| compound | space group | functional | largest longitudinal piezoelectric stress constant [C m⁻²] |
|---|---|---|---|
| RaAs | P-62m, No. 189 | ML-r2SCAN+rVV10 and r2SCAN | 0.08 |
| GeBi2Ta2O9 | Cmc21, No. 36 | ML-r2SCAN | 4.67 |